Surrogate-model predictions

{"compound": "HfO2", "space_group": "Pca21", "system": "Sn on Hf's site next to W on Hf's site", "method": "estimated DFT-HSE06", "binding energy (positive if they attract) (Sn_Hf(0) + W_Hf(+2) → Sn_Hf–W_Hf(+2)) [eV]": 0.25}